A fitted model's guesses for materials that may not exist:

[ML-DFT-r2SCAN] Rh in contact with β-Ga₂O₃(100): specific interfacial energy = 2.51 J m-2
[ML-DFT-r2SCAN] a-Fe₇₅Ni₁₁Nb₈Al₆ (remark: a learned potential made the glass): formation energy per atom = 0.08 eV/atom
[ML-r2SCAN and r2SCAN+rVV10] MgSb₂ (No. 15): low-frequency dielectric constant = 15.4
[ML-r2SCAN+rVV10] Cu₂₄H₃₄Se₂U₂ (No. 2): hole effective mass mh* = 5.4 m₀